Surrogate-model predictions

{"compound": "hexagonal Be(0001)/cubic Ca(100) interface", "method": "surrogate r2SCAN+rVV10", "ideal work of separation [J m⁻²]": 2.01}
{"compound": "cubic OsSi(100)/tetragonal MnF2(100) interface", "method": "surrogate r2SCAN+rVV10", "ideal work of separation [J m⁻²]": 1.16}
{"compound": "wolframite-structured MgWO4(−111)–Ca(111) interface", "method": "surrogate r2SCAN+rVV10", "remark": "this method failed a lab check: a work of adhesion's change between two substrates", "ideal work of separation [J m⁻²]": 1.74}
{"compound": "P42/mnm RuO2(101) on Fm-3m PtIn2(111)", "method": "surrogate r2SCAN+rVV10", "ideal work of separation [J m⁻²]": 1.23}